Surrogate-model predictions

When migration of interstitial N in ZnO [P63mc] (wurtzite, charge +3) is calculated with ML-estimated r2SCAN, the migration barrier is 1.41 eV.

When the -2 state of Mo_Sc + V_Sc complex in Sc2O3 [Ia-3] (bixbyite) is calculated with ML-estimated HSE06, the long-range migration barrier is 3.17 eV.

We ran estimated r2SCAN on interstitial Zr atoms carrying total charge +2 in rhombohedral LiTaO3 and found that its kinetic barrier to long-range diffusion is 2.25 eV.

When the Sn_Ge-V_Ge pair carrying total charge -2 in Ge [Fd-3m] (diamond-cubic) is calculated with surrogate r2SCAN, the kinetic barrier to long-range diffusion is 1.17 eV.

When Br_i [+3] in MgO [Fm-3m] (rock-salt) is calculated with surrogate r2SCAN, the kinetic barrier to long-range diffusion is 2.33 eV.

We ran ML-predicted HSE06 on interstitial C in the +4 charge state in zircon, ZrSiO4 and found that its migration barrier is 1.85 eV.

When vacancy-assisted Pt on Ir sites (with V_Ir) in Ir [Fm-3m] (fcc) is calculated with estimated r2SCAN, the rate-limiting migration barrier is 2.55 eV.

We ran estimated r2SCAN on vacancy-mediated Zn diffusion in TiO2 [I41/amd] (anatase, on Ti's site, paired with a vacancy of Ti, charge -4) and found that its migration barrier is 2.25 eV.

We ran estimated r2SCAN on Re on Ga moving with a neighbouring V_Ga carrying total charge -2 in GaN [P63mc] (wurtzite) and found that its kinetic barrier to long-range diffusion is 2.81 eV.

We ran surrogate HSE06 on vacancy-assisted Ga on S sites (with V_S) with charge +3 in ZnS [F-43m] (zinc-blende) and found that its kinetic barrier to long-range diffusion is 1.91 eV.

We ran ML-estimated HSE06 on Pt atom at an interstitial site with charge +1 in zinc-blende GaSb and found that its kinetic barrier to long-range diffusion is 0.4 eV.

We ran ML-estimated r2SCAN on mobile interstitial Br carrying total charge -1 in fluorite CaF2 and found that its migration barrier is 0.73 eV.

When Ca_Y with a neighbouring V_Y [-4] in YOF (rhombohedral) is calculated with surrogate r2SCAN, the migration energy is 2.9 eV.

We ran estimated r2SCAN on the Ga_Be-V_Be pair [-1] in BeO [P63mc] (wurtzite) and found that its energy barrier for diffusion (excluding formation) is 1.99 eV.

We ran ML-estimated r2SCAN on C-site Nb with an adjacent C vacancy [0] in SiC (4H) and found that its energy barrier for diffusion (excluding formation) is 4.98 eV.

When Fe_int(+2) in HfSiO4 [I41/amd] (zircon-type) is calculated with ML-estimated r2SCAN, the migration barrier is 0.55 eV.

When the -1 state of Br on the As site paired with a As vacancy in zinc-blende AlAs is calculated with ML-predicted HSE06, the diffusion barrier is 2.77 eV.

We ran ML-r2SCAN on Nb(i)(0) in Al2O3 [C2/m] (θ-phase) and found that its migration energy is 0.57 eV.

We ran surrogate HSE06 on the 0 state of the S_O–V_O complex in ZrO2 (tetragonal) and found that its migration enthalpy is 2.8 eV.

When interstitial vanadium diffusion in rutile germanium oxide (charge state +3) is calculated with ML-DFT (r2SCAN), the migration barrier is 1 eV.

When N on interstitial sites in charge state 0 in SiO2 (α-quartz) is calculated with estimated r2SCAN, the rate-limiting migration barrier is 1.36 eV.

We ran estimated r2SCAN on interstitial Ti atoms in charge state 0 in Si3N4 [P63/m] (β-phase) and found that its migration barrier is 0.66 eV.

We ran ML-estimated r2SCAN on Ca migration by the vacancy mechanism in TiSi2 [Fddd] (C54, on Si's site, paired with a vacancy of Si) and found that its diffusion barrier is 1.76 eV.

When the Br_Ni–V_Ni complex in orthorhombic NiSi is calculated with ML-predicted r2SCAN, the energy barrier for diffusion (excluding formation) is 2.37 eV.